Compound	Space group	Method	Remark	Predicted VBM–CBM gap [eV]
Mg3Be3Se2S4	Pmna	ML-hybrid DFT (HSE06)	-	4.0
Ba₇Ca₅O₂₈Si₈	No. 1	ML-hybrid DFT (HSE06)	-	6.3
BaTe₇Tl₄	No. 127	ML-hybrid DFT (HSE06)	-	0.5
La₃S₇Te₂Y₂Zr₃	No. 62	ML-hybrid DFT (HSE06)	-	0.0
AgAsSe₃Sn	No. 11	ML-hybrid DFT (HSE06)	-	0.8
Al₇Ga₈InLi₁₆Te₃₂	No. 82	ML-hybrid DFT (HSE06)	-	2.5
BiCoO	I41/a	ML-DD-r2SCANH with spin-orbit coupling	-	0.3
Y4ZnSiNiGeO12	P-1	ML-hybrid DFT (HSE06)	-	4.9
CsCuS₃Si	No. 20	ML-hybrid DFT (HSE06)	-	3.5
Ba₃LaNaS₄Si	No. 82	ML-hybrid DFT (HSE06)	-	1.2
La₂P₃PdPt₄	No. 115	ML-hybrid DFT (HSE06)	-	0.0
EuO₃Rh	No. 62	ML-GW (G0W0@r2SCAN)	-	0.9
Bi₄La₉Np₃Se₁₂	No. 63	ML-GW (G0W0@r2SCAN)	-	0.6
As₄Sc₃Zr	No. 65	ML-hybrid DFT (HSE06)	-	0.0
Pd₃Se₈W	No. 160	ML-hybrid DFT (HSE06)	-	0.0
PbPr2ZrO7	P2/c	ML-hybrid DFT (HSE06)	4f levels left out	3.5